crystal  space group  method  predicted band gap [eV]
Cu2Al3HfS8  Pmna  ML-HSE06  0.00